Estimated by a model fitted to DFT

Pd (001) coating on Bi2O3 (−101) by ML-predicted r²SCAN+rVV10 (remark: this method failed a lab check: a work of adhesion's change between two substrates) → work of separation 1.2 J/m²
P63/mmc Tc(10-11) on Fm-3m Pt(100) by ML-predicted r²SCAN+rVV10 → work of separation 5.6 J/m²
orthorhombic TaB (111) on top of tetragonal Y2BiO2 (101) by ML-predicted r²SCAN+rVV10 → work of separation 2 J/m²
cubic Mo (100) on top of cubic VIr3 (111) by ML-predicted r²SCAN+rVV10 → work of separation 5.2 J/m²
rhombohedral InSe (0001) on top of tetragonal BaSe3 (101) by ML-predicted r²SCAN+rVV10 → work of separation 0.3 J/m²
P-31m BaSb2O6(11-20) on P42/mnm MgH2(100) by ML-predicted r²SCAN+rVV10 → work of separation 1.7 J/m²
hexagonal Co (10-10) on top of tetragonal Bi2O2Se (101) by ML-predicted r²SCAN+rVV10 (remark: this method failed a lab check: work of separation) → work of separation 1.6 J/m²
cubic Na (110) on top of orthorhombic AlO2H (100) by ML-predicted r²SCAN+rVV10 (remark: this method failed a lab check: work of separation) → work of separation 0.4 J/m²
hexagonal Mg (10-11) on top of monoclinic Cu2SiS3 (010) by ML-predicted r²SCAN+rVV10 (remark: this method failed a lab check: work of separation) → work of separation 1.3 J/m²
cubic NbN (100) on top of tetragonal Nb5Si3 (100) by ML-predicted r²SCAN+rVV10 → work of separation 3.2 J/m²
cubic YP (100) on top of cubic Cu (100) by ML-predicted r²SCAN+rVV10 → work of separation 1.9 J/m²
trigonal Ti6O (10-10) on top of rhombohedral FeBO3 (10-11) by ML-predicted r²SCAN+rVV10 (remark: this method failed a lab check: work of separation) → work of separation 3.2 J/m²
C2/m Ni3Sn4(20-1) on P63/mmc Nb4AlC3(0001) by ML-predicted r²SCAN+rVV10 → work of separation 3.6 J/m²
Fm-3m Ir(111) on Pm-3m FeNi3(110) by ML-predicted r²SCAN+rVV10 → work of separation 4.7 J/m²
cubic TiC (100) on top of orthorhombic Nb3B4 (001) by ML-predicted r²SCAN+rVV10 → work of separation 3.5 J/m²
cubic LaS (100) on top of trigonal TiSe2 (0001) by ML-predicted r²SCAN+rVV10 → work of separation 1.6 J/m²